Crystal  Space group  Functional  Worst-axis resistivity scaling figure of merit ρ0 × λ [×10⁻¹⁶ Ω m²]
Hf2AgCu  Amm2  ML-r2SCAN meta-GGA  18.6
La3ScIn12  P4/mmm  ML-r2SCAN meta-GGA  15.7
La₃SrO  Pmma  ML-r2SCAN+rVV10  31.9
LuFe₆Co₄Si₂  Immm  ML-r2SCAN meta-GGA  20.9
ThUGeTe₃  P4/nmm  ML-r2SCAN meta-GGA  325
Sr₂Cu₁₅Zn₂  R3̄m  ML-r2SCAN meta-GGA  15.1
HfAl₃Si  Pbcm  ML-r2SCAN meta-GGA  25.5
Ti₃Nb₄V₈Pt₉  P3m1  ML-r2SCAN meta-GGA  45.2
AgSb₆Te₄Se₃  Imm2  ML-r2SCAN+rVV10  142
Sc₂BSb₇Te₂C  P1  ML-r2SCAN+rVV10  352
Sc₃PdGa₃Ge₂  P6̄2m  ML-r2SCAN meta-GGA  22.9
Y₂RuPt₃Ga₄  P4̄m2  ML-r2SCAN meta-GGA  25.6